Surrogate-model predictions

At the surrogate r²SCAN+rVV10 level, hexagonal NiSb(10-10) deposited on hexagonal LaGa2(10-11) shows a work of separation of 1.7 J/m².

According to surrogate r²SCAN+rVV10, fcc Ni(111) deposited on cubic TaC(100) has a work of separation of 3.2 J/m².

At the surrogate r²SCAN+rVV10 level, rhombohedral InSe(0001) deposited on TiO2(100) (P4_2/mnm) shows a work of separation of 0.2 J/m².

At the surrogate r²SCAN+rVV10 level, the CuPd(110)–Co-ended CoSi(111) interface (remark: this method has passed no lab check, and failed one on pairs that react) shows a work of separation of 3.4 J/m².

According to surrogate r²SCAN+rVV10, rhombohedral KPrS2(10-14) deposited on cubic ScNiBi(100) has a work of separation of 1.2 J/m².

According to surrogate r²SCAN+rVV10, Ti(0001) on NbSi2(11−21) (C40 structure) (remark: this method has passed no lab check, and failed one on pairs that react) has a work of separation of 4.4 J/m².

At the surrogate r²SCAN+rVV10 level, Fd-3m ZrW2(100) on P42/n Zr3Ge(100) shows a work of separation of 4.7 J/m².

According to surrogate r²SCAN+rVV10, tetragonal TiAlN2(001) [rock salt (100)] deposited on hexagonal Mg(10-11) has a work of separation of 1.6 J/m².

At the surrogate r²SCAN+rVV10 level, Pm-3m TiRe(100) on Pnma LaYO3(100) (remark: this method failed a lab check: work of separation) shows a work of separation of 2 J/m².

At the surrogate r²SCAN+rVV10 level, P63/mmc Tb(0001) on P6/mmm HfB2(10-11) shows a work of separation of 3.5 J/m².

At the surrogate r²SCAN+rVV10 level, Fm-3m TiC(100) on P4/mmm Sr2Nb5O9(001) shows a work of separation of 2.4 J/m².

At the surrogate r²SCAN+rVV10 level, cuprite Cu2O(111) deposited on SiC(111)B (F-43m) shows a work of separation of 3.1 J/m².

According to surrogate r²SCAN+rVV10, Fm-3m Li2Se(110) on Pm-3m BaZrO3(110) has a work of separation of 1.2 J/m².

According to surrogate r²SCAN+rVV10, Cmc21 MoP2(010) on P6222 NbGe2(10-11) has a work of separation of 2.1 J/m².

According to surrogate r²SCAN+rVV10, orthorhombic Ru2Si(010) deposited on cubic SrSe(100) (remark: this method failed a lab check: work of separation) has a work of separation of 1.2 J/m².

According to surrogate r²SCAN+rVV10, Fm-3m Cs2TeBr6(100) on R-3m NaHoS2(10-14) has a work of separation of 0.2 J/m².

At the surrogate r²SCAN+rVV10 level, rhombohedral AlF3(10-11) deposited on rhombohedral BaNiF6(11-20) shows a work of separation of 0.8 J/m².

At the surrogate r²SCAN+rVV10 level, cubic MgPd(111) deposited on orthorhombic ZrGeTe4(010) (remark: this method failed a lab check: work of separation) shows a work of separation of 1.2 J/m².

At the surrogate r²SCAN+rVV10 level, cubic LaS(100) deposited on hexagonal Ti2GaC(0001) shows a work of separation of 2.1 J/m².

At the surrogate r²SCAN+rVV10 level, α-SnWO4(010) deposited on orthorhombic Ta3N5(001) shows a work of separation of 1.2 J/m².

According to surrogate r²SCAN+rVV10, MAX-phase Ti2GaN(0001) deposited on rhombohedral Y2C(0001) has a work of separation of 3 J/m².

According to surrogate r²SCAN+rVV10, tetragonal Sr4As2O(001) deposited on monoclinic ZnWO4(010) has a work of separation of 1.3 J/m².

At the surrogate r²SCAN+rVV10 level, wolframite NiWO4(120) deposited on cubic ZnSe(110) shows a work of separation of 0.4 J/m².

According to surrogate r²SCAN+rVV10, monoclinic Hf2Te(100) deposited on tetragonal Mn2Au(001) has a work of separation of 2.2 J/m².